Pb(001) on Al-ended LiAlO2(101) (γ-LiAlO2 structure) by ML-r²SCAN+rVV10 with HSE06 band edges → electron barrier height 2.97 eV
Pd (001) on top of SiC (10−10) (4H type) by ML-r²SCAN+rVV10 with HSE06 band edges → electron barrier height 1.95 eV
Tl (0001) on top of ZrO2-ended cubic perovskite-type BaZrO3 (001) by ML-r²SCAN+rVV10 with HSE06 band edges → electron barrier height 1.48 eV
Ir (001) on top of orthorhombic perovskite-type NaTaO3 (001) by ML-r²SCAN+rVV10 with HSE06 band edges → electron barrier height 0.83 eV
Ni (001) on top of scheelite-type CaWO4 (112) by ML-r²SCAN+rVV10 with HSE06 band edges → electron barrier height 1.36 eV
CoAl (110) on top of wurtzite-type GaN (11−20) by ML-r²SCAN+rVV10 with HSE06 band edges → electron barrier height 1.21 eV
Al (001) on top of zircon-type ZrSiO4 (100) by ML-r²SCAN+rVV10 with HSE06 band edges → electron barrier height 1.48 eV
Al3Sc(111) on HfO2(111) (baddeleyite structure) by ML-r²SCAN+rVV10 with HSE06 band edges → electron barrier height 1.39 eV
Ag (111) on top of La-ended X1 oxyorthosilicate-type La2SiO5 (010) by ML-r²SCAN+rVV10 with HSE06 band edges → electron barrier height 2.65 eV
Rh (001) on top of olivine-type BeAl2O4 (100) by ML-r²SCAN+rVV10 with HSE06 band edges → electron barrier height 5.41 eV
Pb (111) on top of orthorhombic perovskite-type CaSnO3 (001) by ML-r²SCAN+rVV10 with HSE06 band edges → electron barrier height 0.70 eV
Cu (111) on top of β-NaFeO2-type MgSiN2 (100) by ML-r²SCAN+rVV10 with HSE06 band edges → electron barrier height 3.30 eV
Ta (110) on top of SiC (11−20) (4H type) by ML-r²SCAN+rVV10 with HSE06 band edges → electron barrier height 1.28 eV
Bi (0001) on top of fluorite-type CeO2 (111) by ML-r²SCAN+rVV10 with HSE06 band edges → electron barrier height 0.90 eV
Be (0001) on top of X2 oxyorthosilicate-type Y2SiO5 (001) by ML-r²SCAN+rVV10 with HSE06 band edges → electron barrier height 3.28 eV
Rh (001) on top of rutile-type SnO2 (100) by ML-r²SCAN+rVV10 with HSE06 band edges → electron barrier height 0.13 eV
Rh (001) on top of Sn-ended orthorhombic perovskite-type SrSnO3 (010) by ML-r²SCAN+rVV10 with HSE06 band edges → electron barrier height 1.30 eV
Ni (111) on top of rock salt-type LiCl (110) by ML-r²SCAN+rVV10 with HSE06 band edges → electron barrier height 3.70 eV
Pb (111) on top of rock salt-type LiF (001) by ML-r²SCAN+rVV10 with HSE06 band edges → electron barrier height 6.00 eV
Ru (0001) on top of rhombohedral perovskite-type LaAlO3 (10−14) by ML-r²SCAN+rVV10 with HSE06 band edges → electron barrier height 1.75 eV
Pd (111) on top of orthorhombic perovskite-type LaGaO3 (100) by ML-r²SCAN+rVV10 with HSE06 band edges → electron barrier height 2.61 eV
RuAl(110) on CuAlO2(01−12) (delafossite structure) by ML-r²SCAN+rVV10 with HSE06 band edges → electron barrier height 1.85 eV
Ni (001) on top of orthorhombic perovskite-type LaScO3 (010) by ML-r²SCAN+rVV10 with HSE06 band edges → electron barrier height 3.09 eV
Cu (111) on top of M′-fergusonite-type YTaO4 (−111) by ML-r²SCAN+rVV10 with HSE06 band edges → electron barrier height 1.80 eV
Au (111) on top of paratellurite-type TeO2 (101) by ML-r²SCAN+rVV10 with HSE06 band edges → electron barrier height 1.88 eV
Os(0001) on LaGaO3(010) (orthorhombic perovskite structure) by ML-r²SCAN+rVV10 with HSE06 band edges → electron barrier height 2.74 eV
Zn (0001) on top of TiO2 (110) (rutile type) by ML-r²SCAN+rVV10 with HSE06 band edges → electron barrier height 0.50 eV
Cu (001) on top of BaO-ended cubic perovskite-type BaTiO3 (001) by ML-r²SCAN+rVV10 with HSE06 band edges → electron barrier height 2.08 eV
Rh (111) on top of fluorite-type CaF2 (110) by ML-r²SCAN+rVV10 with HSE06 band edges → electron barrier height 4.77 eV
Nb(110) on TiO2-ended SrTiO3(001) (cubic perovskite structure) by ML-r²SCAN+rVV10 with HSE06 band edges → electron barrier height 0.06 eV
Al (111) on top of GeO2 (0001) (quartz type) by ML-r²SCAN+rVV10 with HSE06 band edges → electron barrier height 0.28 eV
Fe (110) on top of antifluorite-type Li2O (110) by ML-r²SCAN+rVV10 with HSE06 band edges → electron barrier height 3.13 eV